Estimates, from a fitted model

For each compound: ML-estimated Debye temperature [kelvins]; ML-estimated thermal conductivity κ [W/(m K)]; ML-estimated bulk modulus [GPa]
Fe0.92W0.08 | 422, 18.9, 166
MnO3 (manganese(VI) oxide) | 296, 5.00, 26.4
Dy2Ga8As | 285, 20.8, 73
Sr2CuTe0.04W0.96O6 | 361, 2.54, 140
Hf3SiC2 | 461, 28.8, 197
FeB2Ge2 | 530, 12.9, 165
Sr3Al2Cd6As2P6 | 287, 1.56, 58
TlAlTe2 | 153, 0.61, 23.0
ScMnN2 | 638, 12.4, 173
TeNi2P0.5Ge1.5 | 264, 14.6, 78
Mn2.66Rh4.8Pt0.2B2 (space group P4/mbm, no. 127) | 360, 14.5, 214
Zr3P3Rh4 | 362, 8.7, 196
TiCoCd | 326, 18.7, 108
NbMoTiV | 342, 25.0, 172
Zr3GeC2 | 560, 27.0, 177
Rh0.95Co0.05S2 | 347, 5.7, 121
Sr2Mg5Ce6Si8 | 305, 1.85, 61
BaGe2Li2Sn2 | 233, 5.2, 40.4
FeTe4 | 201, 1.25, 41.3
YAl1.8Mn0.2B2C | 685, 6.2, 158
Sr2MgZn2P2O2 | 355, 2.32, 74
Ge4As3 | 298, 5.9, 49.0
Ta0.736V0.184P | 469, 10.9, 205
NbCoSb | 342, 10.4, 156
Rh2V4O | 392, 5.8, 231
RbHg | 86.5, 3.71, 8.9
SrCu2P2 (space group P4/nmm, no. 129) | 341, 17.1, 81
Yb2CoS4 | 260, 1.96, 73
Sr2InIrO6 | 368, 2.61, 160
LaIrMg4Ge2 | 324, 7.0, 72
In4C3 | 312, 9.9, 98
AgTe0.99S1.01 | 155, 0.58, 31.1